Every entry in this file is a machine-learned estimate of what the listed functional would return, not a calculated or measured result. Some random noise has been added.

Density functional theory with ML-predicted HSE06 hybrid DFT puts the pair binding energy (positive means attraction) for neutral pair from neutral constituents for Mg on Si's site next to Sb on Ge's site in zinc-blende SiGe (F-43m, an ordered alloy) at 2.0 eV.
For the interfacial work of separation of the CuPd (110)/In2O3 (110) (bixbyite type) interface after the addition of boron at 9.6 atoms per nm² (remark: this method failed a lab check: a work of adhesion's change between two substrates), ML-predicted r2SCAN+rVV10 yields 1.8 J/m².
The entry for a vacancy left by a missing Mo atom directly beside substitutional chromium on the Mo site in single-layer MoSe2 (remark: all defects neutral) records the ML-predicted HSE06 hybrid DFT defect-defect binding energy as about 1.03 eV.
The ML-predicted HSE06 hybrid DFT result for the E_b (positive = bound) for neutral defects of the (Cd_Si + Te_Si) complex in silicon is about 2.1 eV.
[ML-predicted HSE06 hybrid DFT] The pair binding energy (positive if bound) for neutral defects for the complex formed by a zirconium interstitial defect and a cobalt interstitial defect in diamond-cubic germanium (Fd-3m, no. 227) is about 1.9 eV.
Property: Eb (neutral pair from neutral constituents, positive = bound); system: sodium at an interstitial site complexed with a hydrogen dopant on an oxygen site in rutile TiO2 (P42/mnm); ML-predicted HSE06 hybrid DFT value: about 1.7 eV.
Modelling Au (111) bonded to α-MoB-type WB (112) with 1/4 ML of sulfur in between (remark: not checked against measurements) with ML-predicted r2SCAN meta-GGA, one finds that the relaxed separation work (lower of the values for leaving the impurity on the film or on the substrate) is 0.6 J/m².
